Machine-learning estimates, not calculations

Within surrogate HSE06, Sn on B's site next to interstitial Cl in bulk hexagonal BN is found to have a binding energy (Fermi level at mid-gap) of 1.14 eV.

Within ML-r2SCAN, diffusing Sn interstitials, q = +4 in InGaAs2 (space group P-4m2) (ordered zinc-blende) is found to have a migration barrier of 1.46 eV.

A W_Zr substitution beside Mg at a Zr site in monoclinic ZrO2 (space group P21/c) was studied in ML-HSE06, where its binding energy of the +2 complex equals 0.32 eV.

Within surrogate HSE06, aluminum substituting for silicon paired with boron in place of one germanium atom in zinc-blende SiGe (an ordered alloy) is found to have a binding energy, neutral complex from neutral partners of -0.31 eV.

Within surrogate HSE06, a complex of potassium substituting for carbon and a C_i interstitial in 4H-SiC (remark: shallow levels aren't counted) is found to have a ε(-1/-2) referenced to the valence band edge of 2.89 eV.

Within surrogate HSE06, a complex of Sr on the Ti site and a Be_i interstitial in anatase TiO2 (space group I41/amd) is found to have a defect-pair binding energy for Sr_Ti(0) + Be_i(+2) → Sr_Ti–Be_i(+2) of 0.09 eV.

Within estimated HSE06, one C atom in an interstitial position and the Mn interstitial on neighbouring sites in diamond cubic Si (space group Fd-3m) is found to have a fixed-charge binding energy for C_i(-1) + Mn_i(0) → C_i–Mn_i(-1) of 2.23 eV.

Substitutional Mg on the Si sublattice paired with a Nb atom occupying a Si site in hafnon, HfSiO4 was studied in ML-HSE06, where its binding energy (positive if they attract) (Mg_Si(-1) + Nb_Si(+1) → Mg_Si–Nb_Si(0)) equals 0.62 eV.

The F_i-Ga_i complex in wurtzite GaN was studied in ML-HSE06, where its fixed-charge binding energy for F_i(-1) + Ga_i(+3) → F_i–Ga_i(+2) equals 2.25 eV.

Co migration by the interstitial mechanism in Y3Al5O12 (space group Ia-3d) (garnet, charge +2) was studied in surrogate r2SCAN, where its rate-limiting migration barrier equals 0.66 eV.

A Te_Ge substitution paired with a missing Ge atom in Ge-I was studied in surrogate HSE06, where its energy lowering upon pairing, Te_Ge(+2) + v_Ge(-3) → Te_Ge–v_Ge(-1) equals 2.42 eV.

Interstitial Co diffusion in Ga2O3 (space group C2/m) (β-phase, charge +2) was studied in ML-predicted HSE06, where its migration energy equals 0.38 eV.

Migration of interstitial Sn in ZnSe (space group F-43m) (zinc-blende, charge +2) was studied in estimated r2SCAN, where its rate-limiting migration barrier equals 1.1 eV.

Within ML-HSE06, the La_Zn-N_i complex in wurtzite ZnO (remark: shallow levels aren't counted) is found to have a (+1/0) level measured from the valence band maximum of 1.09 eV.

The nearest-neighbour pair of Al on the Zr sublattice and Si on the Zr sublattice in Hf0.5Zr0.5O2 in hafnia's polar orthorhombic form, with Hf and Zr in alternate (001) planes was studied in ML-predicted HSE06 (remark: shallow levels aren't counted), where its transition level above valence band (0/-1) equals 1.08 eV.

Within surrogate HSE06, Ag on In's site next to interstitial Cu in cubic In2O3 is found to have a fixed-charge binding energy for Ag_In(-1) + Cu_i(+2) → Ag_In–Cu_i(+1) of 2.32 eV.

The In_Si-Mn_Si complex in β-Si3N4 was studied in estimated HSE06, where its binding energy (positive if they attract) (In_Si(-1) + Mn_Si(0) → In_Si–Mn_Si(-1)) equals 0.15 eV.

A nearest-neighbor pair of a Li_i interstitial and Mo substituting for La in rhombohedral LaAlO3 was studied in surrogate HSE06 (remark: shallow levels aren't counted), where its transition level above valence band (+2/+1) equals 3.29 eV.

Within estimated HSE06, the Si-on-Hf substitution paired with a single Re atom replacing Hf at nearest-neighbour distance in polar orthorhombic HfO2 (space group Pca21) (remark: shallow levels aren't counted) is found to have a transition level above valence band (+4/+3) of 0.27 eV.

Within estimated HSE06, the nearest-neighbour pair of substitutional Sr on the Zn site and a single Cr interstitial in ZnTe (space group F-43m) (remark: shallow levels aren't counted) is found to have a thermodynamic charge transition level (+1/0) from the valence band of 0.96 eV.

Within ML-HSE06, Fe on Al's site next to Hf on Al's site in alpha-Al2O3 (space group R-3c) is found to have an energy lowering upon pairing, Fe_Al(-1) + Hf_Al(-1) → Fe_Al–Hf_Al(-2) of 1.17 eV.

Within surrogate HSE06, the Be_Si-P_Si pair in alpha-quartz SiO2 (space group P3221) is found to have a binding energy of the pair in charge state 0 of 1.54 eV.

Within ML-predicted HSE06, the Ga_O substitutional defect next to Ni at an interstitial site in sinoite (Si2N2O) is found to have a binding energy (positive if they attract) (Ga_O(-2) + Ni_i(0) → Ga_O–Ni_i(-2)) of 1.34 eV.

Within ML-r2SCAN, Pt atom at an interstitial site in the 0 charge state in GaSb (zinc-blende) is found to have a migration barrier of 0.48 eV.

Within ML-HSE06, Mn on Ce's site next to W on Ce's site in ceria (CeO2) (space group Fm-3m) (remark: shallow levels aren't counted) is found to have a ε(0/-1) − E_V of 2.86 eV.

Within ML-estimated r2SCAN, the O interstitial [+2] in wurtzite AlN is found to have a rate-limiting migration barrier of 2.18 eV.

Within surrogate HSE06, copper on the boron site next to interstitial chlorine in cubic BAs (space group F-43m) is found to have a pair binding energy (Cu_B(-1) + Cl_i(+1) → Cu_B–Cl_i(0)) of 1.17 eV.

Within estimated HSE06, a nearest-neighbor pair of yttrium on the tin site and manganese replacing a tin atom in rutile SnO2 is found to have a binding energy (positive if they attract) (Mn_Sn(+1) + Y_Sn(-1) → Mn_Sn–Y_Sn(0)) of 0.87 eV.

Vanadium migration by the interstitial mechanism in InGaZnO4 (space group P2/m) (ordered crystalline, charge +5) was studied in ML-estimated DFT (r2SCAN), where its migration barrier equals 1.65 eV.

Within surrogate HSE06, the 0 state of Co in interstitial configuration in Sc2O3 (space group Ia-3) (bixbyite) is found to have a kinetic barrier to long-range diffusion of 0.75 eV.

The +1 state of Ta_int in BeO (wurtzite) was studied in ML-predicted r2SCAN, where its migration barrier equals 1.92 eV.